Machine-learning estimates (not first-principles results)

ML-r²SCAN run on Ti2Pd/SiGe(110) metal-semiconductor junction finished: interface energy = 0.14 J/m^2
ML-r²SCAN run on CuAl on ZnSe(001) finished: interface energy = 0.88 J/m^2
ML-r²SCAN run on Mo3Ga on Ge(111) finished: interface energy = 1.33 J/m^2
ML-r²SCAN run on NbRh on BeTe(001) finished: interface energy = 0.86 J/m^2
ML-r²SCAN run on ScRh/CdS(0001) metal-semiconductor junction finished: interface energy = -0.34 J/m^2
ML-r²SCAN run on CaSi2/3C-SiC(001) metal-semiconductor junction finished: interface energy = 1.62 J/m^2
ML-r²SCAN run on HfC/GaAs(001) metal-semiconductor junction finished: interface energy = 0.75 J/m^2
ML-r²SCAN run on Pd3Sn/ZnO(10-10) metal-semiconductor junction finished: interface energy = 1.29 J/m^2
ML-r²SCAN run on Ti3Pt on AlGaAs2(110) finished: interface energy = 0.40 J/m^2
ML-r²SCAN run on NbRh/CdZnTe2(001) metal-semiconductor junction finished: interface energy = 0.81 J/m^2
ML-r²SCAN run on VRh3/BP(110) metal-semiconductor junction finished: interface energy = 1.12 J/m^2
ML-r²SCAN run on LaB6/AlAs(110) metal-semiconductor junction finished: interface energy = 1.48 J/m^2
ML-r²SCAN run on Mo2C on β-Ga2O3(001) finished: interface energy = 2.19 J/m^2
ML-r²SCAN run on VB2 on CdSe(000-1) finished: interface energy = 1.38 J/m^2
ML-r²SCAN run on Pd2As on Ge(111) finished: interface energy = 0.10 J/m^2
ML-r²SCAN run on MnSi/AlGaN2(000-1) metal-semiconductor junction finished: interface energy = 2.37 J/m^2